Estimates, from a fitted model

Columns: ML-estimated band gap [electronvolts]; ML-estimated thermal conductivity λ [W/(m K)]; ML-estimated bulk modulus [GPa]; ML-estimated Debye temperature [K]
NaFe3GeO7 is 2.23, 4.43, 120, 497
Ca8Al10B12S41 is 3.75, 1.94, 43, 347
Sr2AgSbS4 is 2.01, 0.71, 45, 246
Li2HgGe2O6 is 3.61, 2.65, 80, 354
AsKS4 is 2.41, 1.45, 15, 203
Na2Pb3C3O9F2 is 4.33, 0.97, 57, 281
Nd3CuGeSe7 is 1.87, 0.82, 60, 235
LuCsSe2 is 3.13, 1.71, 41, 198
Cu2ZnGe0.4Si0.6Se4 (Pmn21) is 1.75, 1.65, 72, 269
zirconium iridium bismuth antimonide (ZrIrBi0.8Sb0.2) is 1.15, 5.1, 150, 263
Sn0.95Ge0.05V4S8 is 0.25, 2.05, 76, 353
Ba5As3O12F is 5.48, 1.72, 69, 323
NaSc(AsS3)2 is 2.12, 1.22, 26, 248
strontium selenide (SrSe3) is 1.55, 1.16, 37, 215
BaFBiS2 is 1.16, 1.21, 46, 210
Yb0.5Ho0.5Te is 0.85, 2.70, 50, 183
Sr5Tm3O9Br is 5.02, 1.69, 100, 356
Gd2GeZnO6 is 5.27, 3.03, 160, 431
SCoI is 1.63, 3.99, 28, 205
W0.96Si0.04S2 is 2.10, 76, 57, 254
Sr3As1.6N0.4 is 1.07, 1.17, 44, 247
Te0.96O0.04 is 0.40, 1.35, 20, 151
Sn0.99Ta0.01O2 is 3.85, 78, 210, 554
gallium copper sulfide (Ga1.57Cu0.43S2.6) is 2.50, 3.23, 60, 324
BaS0.9O0.1 is 3.49, 2.19, 48, 231
TcO1.92N0.08 is 0.64, 9.5, 210, 544
erbium nickel palladium antimonide (ErNi0.8832Pd0.0368Sb) is 0.13, 2.97, 100, 311
SbS is 1.29, 1.44, 27, 202
KCdAsS3 is 2.50, 0.87, 22, 198
KInSn2Se6 is 1.82, 0.84, 20, 160
AlTePSe3 is 1.94, 1.61, 23, 184
Al0.001SePb0.999 is 0.24, 1.79, 52, 162